| formula | functional | n-SBH [eV] |
|---|---|---|
| Pt(111) deposited on SrF2(111) | ML-r²SCAN+rVV10 with HSE06 band edges | 4.73 |